Approximate values from a learned model (not calculations)

When an orthorhombic NaMgF₃(101)/rhombohedral KLaS₂(0001) junction is calculated with ML-r2SCAN+rVV10 with HSE06 band edges, the barrier height for holes going from NaMgF₃ to KLaS₂ is -5.22 eV.
We ran ML-r2SCAN+rVV10 with HSE06 band edges on a tetragonal KN₃(112)/orthorhombic LaScO₃(100) junction and found that its barrier height for holes going from KN₃ to LaScO₃ is -0.11 eV.